{"formula": "YMn4Sn8", "sg": "I4/mmm, #139", "xc": "ML-r²SCAN", "heat of formation [eV atom⁻¹]": -0.08}
{"formula": "Sr2CaBi2", "sg": "Ibam", "xc": "ML-r2SCAN+rVV10", "heat of formation [eV atom⁻¹]": -1.08}
{"formula": "Hf3Pt2SnZn3", "sg": "Cm, #8", "xc": "ML-r²SCAN", "heat of formation [eV atom⁻¹]": -0.69}
{"formula": "Al2NbVTe6", "sg": "C2/m", "xc": "ML-r2SCAN+rVV10", "heat of formation [eV atom⁻¹]": -0.49}